Learned estimates of DFT results (not simulated directly).

Q: What does ML-r²SCAN+rVV10 on a learned potential's paths give for Pt vacancy (Vac_{Pt}) diffusion in Sb8Pt9 (space group R-3m) (path: the easiest)?
A: The migration barrier is 1.65 eV.

Q: What does ML-r²SCAN on a learned potential's paths give for Al vacancy (Vac_{Al}) diffusion in ordered Ga0.5Al0.5N (space group I-42d) (ion charge: 3, path: the easiest)?
A: The migration barrier is 2.64 eV.

Q: What does ML-r²SCAN on a learned potential's paths give for Ni vacancy (Vac_{Ni}) diffusion in γ-nickel (path: the easiest)?
A: The migration barrier is 1.19 eV.

Q: What does ML-r²SCAN on a learned potential's paths give for Pd vacancy (Vac_{Pd}) diffusion in La2Pd4GaSn (space group P-3m1) (path: the easiest)?
A: The migration barrier is 1.06 eV.

Task: estimate the ML-r²SCAN+rVV10 on a learned potential's paths result for Ag vacancy (Vac_{Ag}) diffusion in C14H14AgN5O3 (space group P2/c) (ion charge: 1, path: the easiest).
Answer: migration barrier 1.70 eV

Task: estimate the ML-r²SCAN on a learned potential's paths result for Ge_{i} migration in Ta5Ge (space group C2/m) (path: the easiest).
Answer: migration barrier 0.72 eV

Q: What does ML-r²SCAN on a learned potential's paths give for O_{i} migration in Ac3Zn6W2O14 (space group P-62m) (path: the easiest)?
A: The migration barrier is 0.95 eV.

Task: estimate the ML-r²SCAN on a learned potential's paths result for Ge vacancy (Vac_{Ge}) diffusion in niobium digermanide (space group P6/mmm) (path: the easiest).
Answer: migration barrier 0.33 eV

Q: What does ML-r²SCAN on a learned potential's paths give for Se vacancy (Vac_{Se}) diffusion in HoAgSe2 (space group P212121) (ion charge: -2, path: the easiest)?
A: The migration barrier is 0.97 eV.

Task: estimate the ML-r²SCAN on a learned potential's paths result for Se vacancy (Vac_{Se}) diffusion in MgAl2SbAsSe4 (space group R3m) (ion charge: -2, path: the easiest).
Answer: migration barrier 1.17 eV

Task: estimate the ML-r²SCAN on a learned potential's paths result for Ra vacancy (Vac_{Ra}) diffusion in Ra5SrO6 (space group C2/m) (ion charge: 2, path: the easiest).
Answer: migration barrier 1.24 eV

Task: estimate the ML-r²SCAN on a learned potential's paths result for As vacancy (Vac_{As}) diffusion in TiAs2Se2 (space group R-3m) (path: the easiest).
Answer: migration barrier 0.91 eV

Task: estimate the ML-HSE06 on a learned potential's paths result for Mg vacancy (Vac_{Mg}) diffusion in Mg4Mn3O10 (space group Cmce) (ion charge: 2, path: the easiest).
Answer: migration barrier 1.06 eV

Task: estimate the ML-r²SCAN on a learned potential's paths result for Li_{i} migration in Li2MgIrO4 (space group Ibam) (path: the easiest).
Answer: migration barrier 0.30 eV

Task: estimate the ML-r²SCAN on a learned potential's paths result for Gd vacancy (Vac_{Gd}) diffusion in Gd2MgO4 (space group Pnma) (ion charge: 2, path: the easiest).
Answer: migration barrier 2.03 eV

Q: What does ML-HSE06 on a learned potential's paths give for Se migration by the interstitial mechanism in Mg2HgSSe2 (space group Cmc21) (path: the easiest)?
A: The migration barrier is 0.47 eV.

Q: What does ML-HSE06 on a learned potential's paths give for O vacancy (Vac_{O}) diffusion in La2CdO4 (space group I4/mmm) (ion charge: -2, path: the easiest)?
A: The migration barrier is 0.53 eV.

Task: estimate the ML-r²SCAN on a learned potential's paths result for Sr migration by the vacancy mechanism in Sr4PtO6 (space group R-3c) (charge: 2, path: the easiest).
Answer: migration barrier 1.43 eV

Task: estimate the ML-r²SCAN on a learned potential's paths result for B migration by the vacancy mechanism in MgCoB2 (space group Pnma) (path: the easiest).
Answer: migration barrier 1.45 eV

Task: estimate the ML-HSE06 on a learned potential's paths result for K migration by the interstitial mechanism in K14Ni2O9 (space group P-3) (charge: 1, path: the easiest).
Answer: migration barrier 0.47 eV

Task: estimate the ML-r²SCAN on a learned potential's paths result for O_{i} migration in SrCo2O4 (space group Pnma) (ion charge: -2, path: the easiest).
Answer: migration barrier 1.04 eV

Task: estimate the ML-HSE06 on a learned potential's paths result for Lu vacancy (Vac_{Lu}) diffusion in LuWO4Cl (space group P4/nmm) (ion charge: 2, path: the easiest).
Answer: migration barrier 2.28 eV

Q: What does ML-r²SCAN on a learned potential's paths give for C migration by the interstitial mechanism in Fe3AlC (space group P63/mmc) (path: the easiest)?
A: The migration barrier is 1.09 eV.

Q: What does ML-r²SCAN on a learned potential's paths give for S vacancy (Vac_{S}) diffusion in KRhPaS3 (space group Cmcm) (path: the easiest)?
A: The migration barrier is 1.16 eV.